Task: estimate the ML-r²SCAN+rVV10 result for a TaOI$_2$F(2 0 -1) slab in C2/m.
Answer: ionization potential (IP) 6.08 eV

Q: What does ML-r²SCAN give for the (1 0 0) facet of SrTeO$_4$ (strontium tellurate) in P2$_1$/c (from the bulk band edges)?
A: The ionization potential (IP) is 5.66 eV.

Task: estimate the ML-r²SCAN+rVV10 with HSE06 band edges result for P-6m2 NbN(10-10) on Fm-3m HfO2(110) (remark: this method failed a lab check).
Answer: n-type barrier height 2.42 eV

Q: What does ML-r²SCAN give for the (11-20) facet of BaMnO$_3$ (barium manganite) in R3c?
A: The ionization potential (IP) is 5.58 eV.

Q: What does ML-r²SCAN give for Al$_4$ZnCdSe$_8$ in P2$_1$2$_1$2$_1$?
A: The r2SCAN high-frequency relative permittivity is 5.59.

Task: estimate the ML model of the study of a defect (r²SCAN, against HSE06's band edges) result for interstitial Al in HfSiO4 in I41/amd (remark: further charges may be stable).
Answer: ΔH$_f$ of the defect at E$_F$ = E$_{VBM}$ + E$_g$/2 in its most favorable growth limit 2.97 eV

Q: What does ML-r²SCAN+rVV10 give for a Bi(0001)/PtSi(210) stack (remark: this method failed a lab check)?
A: The interfacial work of separation is 0.98 J m⁻².

Q: What does ML-r²SCAN give for a Nb$_2$MoSn(1 1 2) slab in P4$_2$/mmc?
A: The WF is 4.01 eV.

Task: estimate the ML-r²SCAN+rVV10 with HSE06 band edges result for a trigonal MgI$_2$(0001)/columbite MgNb$_2$O$_6$(100) junction.
Answer: valence band offset ΔE$_v$ (positive if lower in MgNb$_2$O$_6$) -0.14 eV

Task: estimate the ML-r²SCAN+rVV10 with HSE06 band edges result for Zn(10-10)/ML ZrSe$_2$ (remark: this method failed a lab check).
Answer: n-type barrier height 0.26 eV

Task: estimate the ML-r²SCAN+rVV10 result for amorphous Sb$_{18}$Ge$_{18}$Se$_{51}$S$_{13}$ (remark: a learned potential made the glass).
Answer: E 17.0 GPa

Q: What does ML-r²SCAN give for amorphous Si$_{0.89}$Zr$_{0.11}$O$_{0.317}$N$_{1.122}$ (remark: a learned potential made the glass)?
A: The ε$_s$ is 9.3.

Q: What does ML-r²SCAN give for WPd$_2$Pt$_3$ in P2/m?
A: The E$_f$ is -0.19 eV per atom.

Task: estimate the ML-r²SCAN+rVV10 result for C15 NdMg$_2$(100) covered by tetragonal SnO(001) (remark: this method failed a lab check).
Answer: interfacial work of separation 0.96 J m⁻²

Q: What does ML-r²SCAN with HSE06 band edges give for the ZnO(0001)–ZrTe$_3$ interface (remark: this method failed a lab check)?
A: The n-type barrier height is -0.77 eV.

Task: estimate the ML-r²SCAN result for Li$_3$Ta$_2$In$_2$O$_9$ in C2/c (remark: without LO-TO splitting).
Answer: top zone-centre optical mode 773 cm⁻¹

Task: estimate the ML-GGA-PBEsol result for the (010) surface of MgFe8 in Cmcm.
Answer: surface energy 2.19 J m⁻²

Task: estimate the ML-r²SCAN result for PbHfO$_4$ in I4$_1$/a.
Answer: ε$_∞$ 5.85

Task: estimate the ML-r²SCAN result for CaAu$_2$As in Fm-3m.
Answer: bulk elastic modulus 81 GPa

Task: estimate the ML-r²SCAN result for a Na$_3$WO$_3$N(1 2 0) slab in Pmn2$_1$.
Answer: ionization potential (IP) 4.54 eV

Q: What does ML-HSE give for the (0001) surface of Mg17CoO18 in P-3m1 (from the bulk band edges)?
A: The ionization potential (IP) is 5.58 eV.

Q: What does ML-HSE06 + spin-orbit coupling give for the GaAsSb (56.25% Sb)/Al$_{0.25}$Ga$_{0.75}$As$_{0.5}$Sb$_{0.5}$ heterojunction grown on GaAs(001) (remark: this method failed a lab check)?
A: The valence band offset ΔE$_v$ (positive if lower in Al$_{0.25}$Ga$_{0.75}$As$_{0.5}$Sb$_{0.5}$) is 0.20 eV.

Q: What does ML-HSE06 + spin-orbit coupling give for the GaAsP (18.75% P)/SiGe (46.875% Ge) heterojunction grown on Si$_{0.0625}$Ge$_{0.9375}$(001) (remark: this method failed a lab check)?
A: The conduction band offset ΔE$_c$ (positive if lower in GaAs$_{0.8125}$P$_{0.1875}$) is -0.39 eV.

Task: estimate the ML-r²SCAN result for a neutral vacant Si site in In$_2$Si$_5$Ge$_7$ in Imm2 (Si-rich chemical potentials).
Answer: E$_f$ 2.23 eV

Task: estimate the ML-r²SCAN result for a-SiO$_2$/(Nb,P)O$_x$/a-HfO$_2$ (Nb:P = 75:25 in the interlayer) (remark: a learned potential made the glass; this method failed a lab check; the HfO2 is largely crystalline).
Answer: threshold voltage shift -0.325 V

Task: estimate the ML model of a dielectric-dependent hybrid + spin-orbit coupling result for Sr0.5Pb0.5TiO3/KNb0.5Sb0.5O3 on NdScO3(001) (remark: this method failed a lab check).
Answer: conduction band offset ΔE$_c$ (positive if lower in Sr$_{0.5}$Pb$_{0.5}$TiO$_3$) 0.46 eV

Task: estimate the ML-r²SCAN+rVV10 result for the (1 0 1) facet of AlBO$_3$ (aluminum orthoborate) in Pbcn.
Answer: ionization potential (IP) 7.73 eV

Q: What does ML-r²SCAN and r²SCAN+rVV10 give for GaBSb$_2$ in R3?
A: The ε$_∞$ is 15.4.

Q: What does ML-r²SCAN give for the (001) surface of PrMnGe2 in Cmcm?
A: The WF is 3.84 eV.

Task: estimate the ML-r²SCAN result for a MgCuZn(1 1 0) slab in P-4m2.
Answer: WF 4.00 eV

Task: estimate the ML-r²SCAN+rVV10 result for two-layer Bi$_2$Te$_2$Se (remark: this method failed a lab check).
Answer: work of adhesion 0.294 J m⁻²

Q: What does ML-r²SCAN give for a dilute solid solution of gallium in face-centered cubic platinum?
A: The heat of solution ΔH$_{sol}$ from the pure element is -1.84 eV.